monoclinic HfGd2B4 (001) surface (space group C2/m, monoclinic) / ML-r²SCAN / E_ads(F) from r2SCAN -2.87 eV
Cu8Ga7WO16 (space group P1), Ga and W on each other's sites, charge: 0 / ML-r²SCAN / close anti-site pair energy 0.42 eV
cubic Mn5CoSe8 (space group F-43m, cubic) / ML-r²SCAN / ωp 2.06 eV
NaLa3GeAu2S8 (space group P-1), (104) surface / ML-r²SCAN / surface energy 0.48 J m⁻²
tetragonal ZnCuIr4 (space group P4/mmm, tetragonal) / ML-r²SCAN / predicted band gap Eg 0.00 eV
Im-3m Cr(100) on Fm-3m NaBr(100), fit 2 / ML-r²SCAN+rVV10 with HSE06 band edges (remark: this method failed a lab check) / Ec − EF at the interface 0.85 eV
O-terminated diamond (111)–GdSi2 interface / ML-r²SCAN with HSE06 band edges (remark: this method failed a lab check; 4f levels left out) / Ec − EF at the interface 3.10 eV
hexagonal GaCuTi4C2 (space group P-6m2, hexagonal) / ML-r²SCAN / ωp 3.40 eV
monoclinic BiPO4 (space group C2/c, monoclinic) / ML-r²SCAN / formation energy from the elements -2.03 eV per atom
Cr (110) bonded to YAlO3 (001) / ML-r²SCAN+rVV10 (remark: this method failed a lab check) / work of separation W_sep 2.18 J m⁻²
cubic Ga7Al21TaAs30 (111) surface (space group P-43m, cubic) / ML-r²SCAN / surface energy 0.96 J m⁻²
tetragonal SnZn2O4 (space group P4122, tetragonal), Cr on the Sn site (CrSn) / ML-r²SCAN with HSE06 band edges (remark: further charges may be stable) / (0/-) thermodynamic transition level above the valence band edge 2.23 eV
CuS2 on GaN(0001) / ML-r²SCAN / interface energy E_int 0.81 J m⁻²
monoclinic IrNiTl2SrF14 (101) surface (space group P21/c, monoclinic) / ML-r²SCAN / ionisation energy 7.52 eV
film of ZrTe2 (0001) on ferroelectric orthorhombic HfO2 (210) / ML-r²SCAN+rVV10 with HSE06 band edges (remark: this method failed a lab check) / Ec − EF at the interface 3.72 eV
InSnTaS6 (space group P312), Cr on Ta's site / ML-HSE06 (remark: further charges may be stable) / (0/-) thermodynamic transition level above the valence band edge 0.48 eV
orthorhombic Sn2SrO5 (100) surface (space group Pbam, orthorhombic) / ML-r²SCAN / surface energy 1.13 J m⁻²
SiGe (Ge fraction 0.46875)/SiGe (Ge fraction 0.71875) on a (110) Si0.71875Ge0.28125 substrate / ML-HSE06+SOC (remark: this method failed a lab check) / ΔEv (Si0.53125Ge0.46875 relative to Si0.28125Ge0.71875) -0.27 eV
ZnO (0001)–LaPd3 interface / ML-r²SCAN with HSE06 band edges (remark: this method failed a lab check) / Ec − EF at the interface -0.57 eV
Al with C in solid solution (700 K) / ML-r²SCAN / Gibbs free energy of grain boundary segregation -0.46 eV
Ge2ClF3 (space group P213) / ML-r²SCAN+rVV10 / formation energy from the elements -1.89 eV per atom
tetragonal GaCu2Sc3 (space group P4/mmm, tetragonal) / ML-r²SCAN / bulk modulus B0 93 GPa
Zn4TeSe3 (space group P-43m), Zn migration by the interstitial mechanism, charge: 2, path: the easiest / ML-HSE06 on a learned potential's paths / activation energy for migration 0.51 eV
orthorhombic CaNaBN2 (space group Pnma, orthorhombic) / ML-r²SCAN / CBM effective mass 0.47 m0
K4Li6Ta5Ag5Te12Se8 (space group P-42m) / ML-r²SCAN / electronic dielectric permittivity εel (r2SCAN meta-GGA) 4.55
orthorhombic Ge2SiS6 (space group Ccce, orthorhombic) / ML-r²SCAN and r²SCAN+rVV10 / ε_inf 5.30
InGaP (In fraction 0.8125)/GaAsP (P fraction 0.625) on a (110) InP substrate / ML-HSE06+SOC (remark: this method failed a lab check) / ΔEv (In0.8125Ga0.1875P relative to GaAs0.375P0.625) -0.39 eV
monolayer WSSe (S side down) in contact with TiC (100) / ML-r²SCAN+rVV10 with HSE06 band edges (remark: this method failed a lab check) / Ec − EF at the interface 0.58 eV
amorphous Co34Ti19Ni17N30 (at.%) / ML-r²SCAN (remark: a learned potential made the glass; the modulus is about 15% above a fully relaxed glass's) / Young's modulus 158 GPa
Mn2Al (space group Fd-3m) / ML-r²SCAN / modulus of elasticity in shear 66 GPa
Hf3Sn2S8 (space group C2/m), temperature: 300 / ML-r²SCAN+rVV10 / Tr(κL)/3 of the isotopically pure material at 300 K (BTE, r2SCAN functional) 1.52 W/(m K)
orthorhombic PrRbF4 (space group Pnma, orthorhombic) / ML-r²SCAN / ε_inf 2.34